Calculated results with some random noise added

compound & case & theory & energy of the +1/0 transition above the valence band top [eV] \\
\hline
ferroelectric orthorhombic HfO2 & O atom at an interstitial site beside Si substituting for Hf & approximate HSE06 & 1.36 \\